# Properties predicted by machine learning for possibly hypothetical materials

P2O5 (P321); ML-r2SCAN; αV/3 at 300 K 6.3 ppm/°C
amorphous Si20.7Y13.8La6.1O35.6N23.8; ML-r2SCAN (remark: a learned potential made the glass); formation energy per atom (ΔEf) -2.57 eV per atom